{"compound": "GaInAlYSe6", "space_group": "No. 36", "method": "ML-r²SCAN+rVV10", "effective mass of holes [m₀]": 1.16}
{"compound": "Bi2Ca2Na3BaAs", "space_group": "No. 15", "method": "ML-r²SCAN+rVV10", "effective mass of holes [m₀]": 0.50}
{"compound": "DyCoCsF6", "space_group": "No. 12", "method": "ML-r²SCAN+U", "effective mass of holes [m₀]": 37}
{"compound": "OsZnFe2O6", "space_group": "No. 87", "method": "ML-r²SCAN", "effective mass of holes [m₀]": 2.63}